Machine-learning estimates, not calculations

polar orthorhombic HfO2, La on Hf's site next to interstitial O by ML-HSE06 (remark: shallow levels aren't counted) -> transition level above valence band (+1/-1) 1.2 eV
silicon, zinc on the silicon site beside beryllium substituting for silicon by ML-estimated HSE06 (remark: shallow levels aren't counted) -> 0/-1 charge-state transition energy above the VBM 0.2 eV